ML-DFT-r2SCAN predicts that Ac2Ga2B2O9 in P21/m, monoclinic has an electronic part of the relative permittivity (εel) of 3.50. ML-DFT-r2SCAN gives La3Ag2Zn7 in P1 a predicted band-gap energy of 0.00 eV. ML-r2SCAN+rVV10 with HSE06 band edges predicts that Pm-3m RbCaF3(100) on Fd-3m Ge(111) has a hole barrier from RbCaF3 into Ge of -5.31 eV. ML-r2SCAN+rVV10 predicts that I4/mcm W5Si3(100) on top of Pa-3 PdSb2(100) (remark: this method failed a lab check) has an interfacial work of separation of 2.06 J/m². ML-r2SCAN+U predicts that Co4CuAuO9 in P-3c1, trigonal has a bulk modulus K of 223 GPa. ML-r2SCAN+D3 gives a-Se67Si28Sb5 (remark: a learned potential made the glass) a predicted electronic gap not counting tail states of 2.22 eV. ML-DFT-r2SCAN gives the magnesium–zinc anti-site defect pair in MgLi2Zn in Fm-3m, cubic (charge: 0) a formation energy of a pair of neighbouring anti-site defects of 0.13 eV. ML-r2SCAN+rVV10 with HSE06 band edges gives Pb(111) deposited on KBr(110) an Ec − EF at the interface of 2.38 eV.